Estimates, from a fitted model

ML-estimated nanoindentation hardness of MgPt2Se3 is 7.2 GPa at RT.